Properties predicted by machine learning for real and hypothetical materials (not calculations)

GaRhF6 [R-3, no. 148]; ML-r2SCAN+U; bulk elastic modulus: 53 GPa
interface between NbPd and a-ZrO2; ML-r2SCAN (remark: a learned potential made the glass; this method failed a lab check); EWF: 4.1 eV
largely disordered PtTi on amorphous HfO2; ML-r2SCAN (remark: a learned potential made the glass; this method failed a lab check); EWF: 3.9 eV
GeBr2 [Fd-3m, no. 227], Br-site Se (SeBr), in the growth that favours it most; ML-r2SCAN with HSE06 band edges (remark: further charges may be stable); ΔH_f (E_F = E_VBM + E_g/2): 0.2 eV
LaRh3AuB [P6/mmm, no. 191]; ML-r2SCAN; shear modulus of elasticity: 63 GPa
(013) Ru2InSb5 surface [Pnma, no. 62]; ML-r2SCAN+rVV10; work function φ: 4.5 eV
Fe3Si(111)/LaRhO3(100) interface; ML-r2SCAN+rVV10 (remark: this method failed a lab check); work per unit area to separate the interface into two free surfaces: 3.4 J/m^2
NbCuAg [Cmme, no. 67]; ML-r2SCAN; predicted E_g: 0.0 eV
Zn0.375Mg0.625Se0.625Te0.375/In0.6875Al0.1875Ga0.125As interface, (001) orientation, at the in-plane lattice constant of GaP0.375Sb0.625; ML-HSE06 with spin–orbit coupling (remark: this method failed a lab check); CBO (In0.6875Al0.1875Ga0.125As − Zn0.375Mg0.625Se0.625Te0.375): -0.9 eV
(100) Y2Al2Co6SiAs6 surface [Fdd2, no. 43]; ML-r2SCAN; surface energy σ: 1.2 J/m^2
Rb4Ca6Ni5Sb5O30 [R-3m], (01-12) surface; ML-r2SCAN; work function φ: 4.9 eV
CsRb4SnP3 [C2/m, no. 12]; ML-HSE06; predicted E_g: 1.4 eV
Rb3Hg4Sb3P2 [F-43m]; ML-HSE06; predicted E_g: 0.6 eV
(101) Y2S3 surface [Pnma, no. 62], from the bulk band edges; ML-r2SCAN+rVV10; ionization energy: 5.8 eV
AlP0.4375Sb0.5625/AlAs0.6875Sb0.3125 interface, (001) orientation, at the in-plane lattice constant of InP; ML-HSE06 with spin–orbit coupling (remark: this method failed a lab check); CBO (AlAs0.6875Sb0.3125 − AlP0.4375Sb0.5625): 0.1 eV
Ba2Mg [I4/mmm]; ML-r2SCAN+rVV10; free-carrier plasma frequency: 2.8 eV
Si(111) with a NiB overlayer; ML-r2SCAN with HSE06 band edges (remark: this method failed a lab check); n-type Schottky barrier: 0.6 eV
AuGeSe3 [C2/m], (11-2) surface; ML-r2SCAN+rVV10; surface energy σ: 0.3 J/m^2
InGaP2(001) with a V3Sb overlayer; ML-r2SCAN with HSE06 band edges (remark: this method failed a lab check); n-type Schottky barrier: 0.8 eV
SrBPPb5O13 [P-1, no. 2]; ML-r2SCAN; m_e*: 0.9 m0
(011) BaBi2O6 surface [Fddd, no. 70], from the bulk band edges; ML-r2SCAN; ionization energy: 7.2 eV
Sr5La3InGa15 [P6/mmm, no. 191]; ML-HSE06; predicted E_g: 0.0 eV
AcCoRh4 [P-6m2, no. 187]; ML-PBEsol; ΔH_f: -0.2 eV/atom
GdCl4 [C2/m], (100) surface; ML-r2SCAN+rVV10; surface energy σ: 0.1 J/m^2